These calculated values have been blurred a little, so none is exact

cubic GaSb, tellurium on the antimony site complexed with the gallium vacancy / approximate HSE06 / association energy (positive if bound) for (Te_Sb–V_Ga)[0] from Te_Sb[1+] + V_Ga[1−]: 0.83 eV
baddeleyite (ZrO2), calcium on the zirconium site complexed with nitrogen on the oxygen site / approximate HSE06 (remark: the host may rearrange around N_O(+3)) / association energy (positive if bound) for (Ca_Zr–N_O)[1+] from Ca_Zr[2−] + N_O[3+]: 2.26 eV
beta-Ga2O3, hafnium on the gallium site complexed with lithium on the gallium site / approximate HSE06 / association energy (positive if bound) for neutral pair from neutral constituents: 3.65 eV
α-quartz SiO2, oxygen self-interstitial complexed with an oxygen self-interstitial / approximate HSE06 / association energy (positive if bound) for (O_i–O_i)[1+] from O_i[0] + O_i[1+]: 1.39 eV
β-Si3N4 [P63/m], C on Si's site next to interstitial H / approximate HSE06 / association energy (positive if bound) for (C_Si–H_i)[1−] from C_Si[0] + H_i[1−]: 1.59 eV
monoclinic HfO2, hydrogen interstitial complexed with a hydrogen interstitial / approximate HSE06 / association energy (positive if bound) for (H_i–H_i)[2−] from H_i[1−] + H_i[1−]: -0.06 eV
α-CaF2, calcium vacancy complexed with a fluorine self-interstitial / approximate HSE06 (remark: v_Ca–F_i(-3) may not be converged) / association energy (positive if bound) for Fermi level at the conduction band minimum: -0.47 eV
wurtzite GaN [P63mc], phosphorus on the nitrogen site complexed with scandium on the gallium site / approximate HSE06 / association energy (positive if bound) for (P_N–Sc_Ga)[0] from P_N[0] + Sc_Ga[0]: -0.44 eV
diamond cubic Si [Fd-3m], substitutional sulfur complexed with a carbon interstitial / approximate HSE06 (remark: S_Si–C_i can rearrange into a lower defect) / association energy (positive if bound) for (S_Si–C_i)[1+] from S_Si[1+] + C_i[0]: 1.87 eV
bixbyite Y2O3, oxygen self-interstitial complexed with an oxygen self-interstitial / approximate HSE06 / association energy (positive if bound) for (O_i–O_i)[2−] from O_i[2−] + O_i[0]: 0.14 eV
zincblende Si0.5Ge0.5, fluorine interstitial complexed with an oxygen interstitial, ordered mixed crystal / approximate HSE06 (remark: F_i can rearrange into a lower defect) / association energy (positive if bound) for (F_i–O_i)[1−] from F_i[1−] + O_i[0]: 0.7 eV
cubic diamond (C), substitutional phosphorus complexed with substitutional sulfur / approximate HSE06 / association energy (positive if bound) for Fermi level in the middle of the gap: -1.59 eV
bixbyite In2O3 [Ia-3], titanium on the indium site complexed with an oxygen self-interstitial / approximate HSE06 / association energy (positive if bound) for (Ti_In–O_i)[2+] from Ti_In[1+] + O_i[1+]: 0.48 eV
sinoite (Si2N2O), nitrogen–silicon divacancy / approximate HSE06 (remark: v_N–v_Si(-1) can rearrange into a lower defect; v_N–v_Si can rearrange into a lower defect; v_N can rearrange into a lower defect; the host may rearrange around v_Si(-2); v_Si can rearrange into a lower defect) / association energy (positive if bound) for (V_N–V_Si)[1−] from V_N[1+] + V_Si[2−]: 5.17 eV
4H-SiC [P63mc], Ge on Si's site next to interstitial H / approximate HSE06 / association energy (positive if bound) for (Ge_Si–H_i)[1−] from Ge_Si[0] + H_i[1−]: 0.57 eV